{"formula": "La2N", "sg": "P-31m", "case": "neutral N vacancy, N-rich", "xc": "ML-r²SCAN", "formation energy E_f [eV]": 3.60}